Machine-learning estimates, not calculations

[ML-predicted r2SCAN+rVV10] Cmcm Nb2B3(010) on P63/mmc NiAs(10-11): ideal work of separation (W_sep) = 4.14 J m⁻²
[ML-predicted r2SCAN+rVV10] film of bcc W(110) on La2Si2O7(001) (remark: this method failed a lab check: work of separation): ideal work of separation (W_sep) = 1.39 J m⁻²